Estimates for ideal, clean interfaces

Calculations on the Fm-3m Mg2Ge (110)/Pn-3m SiC2N4 (110) interface with ML-estimated r2SCAN+rVV10 yield a work of separation of 0.9 J m⁻².

Calculations on the P6/mmm HfB2 (10-11)/F-43m BAs (111)A interface with ML-estimated r2SCAN+rVV10 (remark: this method failed a lab check: work of separation) yield a work of separation of 2.71 J m⁻².

With ML-estimated r2SCAN+rVV10, we obtain for the Im-3m W (111)/Im-3m Ta (100) interface a work of separation of 5.38 J m⁻².

With ML-estimated r2SCAN+rVV10, we obtain for the Im-3m Na (110)/P63/mmc Ti2GaC (0001) interface a work of separation of 1.33 J m⁻².